# Properties predicted by machine learning for possibly hypothetical materials (not first-principles results)

With ML-HSE, we obtain for the N_Se defect in Sc2SeS2 in Immm (remark: further charges may be stable) a transition level above valence band (0/-1) of 0.25 eV.